Surrogate-model predictions

Crystal; Theory; Remark; Work of separation [J/m²]
P63/mmc Pt2Si3(0001) on P63/mmc Al5C3N(0001); ML-estimated r2SCAN+rVV10; this method failed a lab check: work of separation; 1.61
tungsten carbide (10-10) on top of Hf2Ge(101); ML-estimated r2SCAN+rVV10; -; 3.83